1. tetragonal BeSnAs2 (110) surface (space group I-42d, No. 122): ML-RPBE RPBE adsorption energy of Cl -0.7 eV
2. rhombohedral NaTi2VN4 (11-26) surface (space group R-3m, No. 166): ML-RPBE RPBE adsorption energy of N 1.0 eV
3. Lu3Th3Mn3Si8 (space group Pmmm), (001) surface: ML-RPBE RPBE adsorption energy of S -2.8 eV
4. tetragonal Pd2GaBi3 (112) surface (space group I-42d, No. 122): ML-RPBE DFT-RPBE CH3 adsorption energy 1.0 eV
5. tetragonal HfBeBi (102) surface (space group P4/nmm, No. 129): ML-RPBE RPBE adsorption energy of O -2.2 eV
6. tetragonal TiNb3O8 (112) surface (space group P-4m2, No. 115): an ML model of the study of adsorption in HSE06 (starting from r2SCAN's structures) OH adsorption energy (HSE06) -1.6 eV
7. orthorhombic Pt3Bi (011) surface (space group Pnma, No. 62): an ML model of the study of adsorption in HSE06+D4 (starting from r2SCAN's structures) adsorption energy E_ads of H2O calculated using HSE06 with the D4 dispersion correction -0.4 eV
8. cubic BeZn3 (111) surface (space group Pm-3m, No. 221): an ML model of the study of adsorption in HSE06 (starting from r2SCAN's structures) CO adsorption energy (HSE06) -0.6 eV
9. Ti2SiAs3 (space group P-4m2), (100) surface: ML-RPBE RPBE adsorption energy of N -0.5 eV
10. orthorhombic CdTlBr3 (201) surface (space group Pnma, No. 62): an ML model of the study of adsorption in HSE06+D4 (starting from r2SCAN+rVV10's structures) E_ads(O) from HSE06+D4 2.7 eV
11. orthorhombic HfLi4C2N3 (123) surface (space group Immm, No. 71): ML-RPBE RPBE adsorption energy of N 0.5 eV
12. tetragonal BaZn2GaP (310) surface (space group I4mm, No. 107): ML-BEEF-vdW, on RPBE's structures ΔE_ads of N* (DFT, BEEF-vdW) 0.2 eV
13. tetragonal Hf5S4 (110) surface (space group I4/m, No. 87): an ML model of the study of adsorption in HSE06 (starting from r2SCAN+rVV10's structures) adsorption energy E_ads of H at the HSE06 level -0.4 eV
14. Ti3Nb (space group P63/mmc), (10-10) surface: an ML model of the study of adsorption in HSE06+D4 (starting from r2SCAN+rVV10's structures) adsorption energy E_ads of CO calculated using HSE06 with the D4 dispersion correction -3.8 eV
15. hexagonal V2OsC (11-20) surface (space group P63/mmc, No. 194): ML-RPBE DFT-RPBE CO adsorption energy -2.1 eV
16. BaLa2Y2Sc2Ru (space group Pm), (011) surface: an ML model of the study of adsorption in HSE06+D4 (starting from r2SCAN's structures) E_ads(H) from HSE06+D4 -1.1 eV
17. hexagonal Zr6Mn5Fe8Si9 (10-10) surface (space group P-6m2, No. 187): ML-RPBE DFT-RPBE OH adsorption energy -1.8 eV
18. cubic Ca3La5Zn4Cu2 (110) surface (space group F-43m, No. 216): ML-r²SCAN adsorption energy E_ads of H at the r2SCAN level -0.9 eV
19. cubic NiSn (100) surface (space group P213, No. 198): ML-r²SCAN adsorption energy E_ads of H at the r2SCAN level -0.1 eV
20. tetragonal Ti5Ir3 (101) surface (space group I4/mcm, No. 140): ML-RPBE DFT-RPBE CO adsorption energy -2.4 eV
21. orthorhombic Pt2Ge3 (021) surface (space group Pbcn, No. 60): ML-RPBE RPBE adsorption energy of O 0.5 eV
22. Ba2Si (space group Fm-3m), (110) surface: ML-r²SCAN adsorption energy E_ads of N at the r2SCAN level -0.8 eV
23. orthorhombic Mg3In4 (010) surface (space group Cmmm, No. 65): ML-BEEF-vdW, on RPBE's structures ΔE_ads of O* (DFT, BEEF-vdW) -1.1 eV
24. orthorhombic Zr4AlP2 (130) surface (space group Cmcm, No. 63): ML-RPBE DFT-RPBE OOH adsorption energy 1.6 eV
25. Fe3CuAg4 (space group I4/mmm), (001) surface: an ML model of the study of adsorption in HSE06+D4 (starting from r2SCAN's structures) E_ads(S) from HSE06+D4 -1.4 eV
26. rhombohedral Sr2Mg7NiTe9 (11-20) surface (space group R3m, No. 160): ML-RPBE RPBE adsorption energy of H -0.5 eV
27. cubic ScNi3Ag7Pd5 (111) surface (space group Im-3m, No. 229): an ML model of the study of adsorption in HSE06 (starting from r2SCAN's structures) CO adsorption energy (HSE06) -1.8 eV
28. orthorhombic CeFe6Ga6 (100) surface (space group Immm, No. 71): ML-RPBE DFT-RPBE CO adsorption energy -1.6 eV
29. orthorhombic Mo3CoGa3 (130) surface (space group Cmcm, No. 63): ML-RPBE RPBE adsorption energy of H -0.7 eV
30. hexagonal Zr2GeC (0001) surface (space group P63/mmc, No. 194): ML-r²SCAN adsorption energy E_ads of O at the r2SCAN level -3.6 eV
31. hexagonal DyTi5 (30-31) surface (space group P6/mmm, No. 191): ML-RPBE RPBE adsorption energy of C -0.2 eV
32. orthorhombic Ba2Sn (001) surface (space group Pnma, No. 62): ML-r²SCAN adsorption energy E_ads of H at the r2SCAN level -0.2 eV